compound & theory & remark & Ec(second layer) - Ec(first layer) [eV] \\
\hline
Bi0.5Y0.5LuO3/LaLuO3 interface on a (001) PbSn0.5Ti0.5O3 substrate & an ML model of a dielectric-dependent hybrid + spin-orbit coupling & this method failed a lab check & 1.79 \\
Ba0.5Pb0.5TiO3/Ba0.5Ca0.5TiO3 on Y0.5Bi0.5Al0.5Lu0.5O3(001) & an ML model of a dielectric-dependent hybrid + spin-orbit coupling & this method failed a lab check & 0.07 \\
β-In0.5Al0.5GaO3/β-Ga1.25Al0.75O3 interface on a (010) β-Al1.5In0.5O3 substrate & an ML model of a dielectric-dependent hybrid + spin-orbit coupling & this method failed a lab check & 0.91 \\
AgNbO3/BaSnO3 interface on a (001) Ba0.5Pb0.5TiO3 substrate & an ML model of a dielectric-dependent hybrid + spin-orbit coupling & this method failed a lab check & 0.10 \\